Surrogate-model predictions

- Ge-I, interstitial F complexed with interstitial vanadium: ML-estimated HSE06 E_bind for Fermi energy at mid-gap (energy released on pairing) 0.85 eV
- ceria (CeO2) [#225], Al atom occupying a Ce lattice site complexed with interstitial F (Al_Ce–F_i): ML-HSE06 E_bind for (Al_Ce-F_i)× from Al_Ce× + F_i× (energy released on pairing) 1.55 eV